Estimates from a network trained on simulations for known or invented materials (not simulated directly)

Q: What does ML-r2SCANh give for RaGa<sub>2</sub>O<sub>4</sub> (No. 173) (remark: without LO-TO splitting)?
A: The highest zone-center phonon is 817 cm⁻¹.

Task: estimate the ML-r²SCAN result for Zn<sub>7</sub>Pd<sub>9</sub> (No. 139) (remark: without LO-TO splitting).
Answer: highest zone-center phonon 227 cm⁻¹

Task: estimate the ML-r²SCAN result for Sr<sub>8</sub>Be<sub>2</sub>GeSi<sub>5</sub>Gd<sub>4</sub>O<sub>28</sub> (No. 1) (remark: without LO-TO splitting).
Answer: highest zone-center phonon 1042 cm⁻¹

Task: estimate the ML-r²SCAN result for Fe<sub>2</sub>Ni<sub>4</sub>H (No. 65) (remark: without LO-TO splitting).
Answer: highest zone-center phonon 840 cm⁻¹

Task: estimate the ML-r²SCAN result for NaCuAs4O12 (R-3m) (remark: without LO-TO splitting).
Answer: highest zone-center phonon 820 cm⁻¹

Task: estimate the ML-r²SCAN result for Er<sub>2</sub>ZrS<sub>5</sub> (No. 62) (remark: without LO-TO splitting).
Answer: highest zone-center phonon 365 cm⁻¹

Q: What does ML-r2SCAN+rVV10 give for AlInPbS<sub>4</sub> (No. 2) (remark: without LO-TO splitting)?
A: The highest zone-center phonon is 473 cm⁻¹.

Q: What does ML-r²SCAN give for Cs<sub>4</sub>SiSb<sub>3</sub>P<sub>3</sub> (No. 12) (remark: without LO-TO splitting)?
A: The highest zone-center phonon is 499 cm⁻¹.

Task: estimate the ML-r²SCAN result for Ag2CeS3 (Cc) (remark: without LO-TO splitting).
Answer: highest zone-center phonon 311 cm⁻¹

Task: estimate the ML-HSE06 result for Sr<sub>6</sub>PN<sub>2</sub>I<sub>3</sub> (No. 12) (remark: without LO-TO splitting).
Answer: highest zone-center phonon 407 cm⁻¹

Q: What does ML-PBE0 give for Ca<sub>2</sub>Hf<sub>7</sub>O<sub>16</sub> (No. 148) (remark: without LO-TO splitting)?
A: The highest zone-center phonon is 797 cm⁻¹.

Q: What does ML-r2SCAN+U give for neodymium orthoferrite (NdFeO<sub>3</sub>) (remark: without LO-TO splitting)?
A: The highest zone-center phonon is 658 cm⁻¹.

Q: What does ML-r2SCAN+rVV10 give for Sn(SeBN)<sub>2</sub> (No. 15) (remark: without LO-TO splitting)?
A: The highest zone-center phonon is 1539 cm⁻¹.

Task: estimate the ML-r2SCAN+U result for KZnAuO<sub>4</sub> (No. 58) (remark: without LO-TO splitting).
Answer: highest zone-center phonon 688 cm⁻¹

Task: estimate the ML-r²SCAN result for Ac<sub>3</sub>NbS<sub>7</sub> (No. 2) (remark: without LO-TO splitting).
Answer: highest zone-center phonon 376 cm⁻¹

Task: estimate the ML-r²SCAN result for SbGaO3 (R3c) (remark: without LO-TO splitting).
Answer: highest zone-center phonon 747 cm⁻¹

Task: estimate the ML-HSE06 result for B-type Tb<sub>2</sub>Si<sub>2</sub>O<sub>7</sub> (remark: without LO-TO splitting).
Answer: highest zone-center phonon 1073 cm⁻¹

Q: What does ML-r²SCAN give for CuSnPo<sub>3</sub> (No. 14) (remark: without LO-TO splitting)?
A: The highest zone-center phonon is 184 cm⁻¹.

Q: What does ML-r²SCAN give for Ti<sub>4</sub>ON<sub>4</sub> (No. 139) (remark: without LO-TO splitting)?
A: The highest zone-center phonon is 692 cm⁻¹.

Q: What does ML-r2SCAN+rVV10 give for Zn<sub>4</sub>Se<sub>3</sub>S (No. 161) (remark: without LO-TO splitting)?
A: The highest zone-center phonon is 311 cm⁻¹.

Task: estimate the ML-r²SCAN result for SrZr(BO<sub>3</sub>)<sub>2</sub> (No. 167) (remark: without LO-TO splitting).
Answer: highest zone-center phonon 1269 cm⁻¹

Task: estimate the ML-r2SCAN+rVV10 result for K<sub>3</sub>TlCl<sub>6</sub> (No. 14) (remark: without LO-TO splitting).
Answer: highest zone-center phonon 261 cm⁻¹

Task: estimate the ML-r²SCAN result for Mo<sub>2</sub>C (No. 227) (remark: without LO-TO splitting).
Answer: highest zone-center phonon 676 cm⁻¹

Q: What does ML-r²SCAN give for Ba<sub>12</sub>Mn<sub>2</sub>Si<sub>3</sub>Ni<sub>5</sub>Rh<sub>2</sub> (No. 229) (remark: without LO-TO splitting)?
A: The highest zone-center phonon is 306 cm⁻¹.

Task: estimate the ML-r²SCAN result for PbSi2O6 (P32) (remark: without LO-TO splitting).
Answer: highest zone-center phonon 1083 cm⁻¹

Task: estimate the ML-r²SCAN result for BaNiSi<sub>4</sub>O<sub>10</sub> (No. 130) (remark: without LO-TO splitting).
Answer: highest zone-center phonon 1226 cm⁻¹

Task: estimate the ML-r2SCAN+rVV10 result for NaSmSe<sub>2</sub> (No. 166) (remark: without LO-TO splitting).
Answer: highest zone-center phonon 192 cm⁻¹

Q: What does ML-r²SCAN give for tetragonal Sc2TiMoO8 (I-4, No. 82) (remark: without LO-TO splitting)?
A: The highest zone-center phonon is 836 cm⁻¹.

Q: What does ML-HSEsol give for LaSbO<sub>4</sub> (No. 12) (remark: without LO-TO splitting)?
A: The highest zone-center phonon is 767 cm⁻¹.

Q: What does ML-r2SCAN+rVV10 give for Tl<sub>2</sub>TeSe<sub>2</sub>S (No. 9) (remark: without LO-TO splitting)?
A: The highest zone-center phonon is 320 cm⁻¹.

Q: What does ML-r²SCAN give for Ba<sub>4</sub>YNbO<sub>8</sub> (No. 65) (remark: without LO-TO splitting)?
A: The highest zone-center phonon is 746 cm⁻¹.

Task: estimate the ML-r²SCAN result for AgIn(SO<sub>4</sub>)<sub>2</sub> (No. 148) (remark: without LO-TO splitting).
Answer: highest zone-center phonon 1241 cm⁻¹